Surrogate-model predictions

estimated r²SCAN+rVV10 run on P42/mnm IrO2(110) on I-42d SiO2(001) (remark: this method failed a lab check: work of separation) finished: separation work = 2.3 J/m²
estimated r²SCAN+rVV10 run on P6/mmm ThNi2(10-11) on P63/mmc Re(0001) finished: separation work = 4.06 J/m²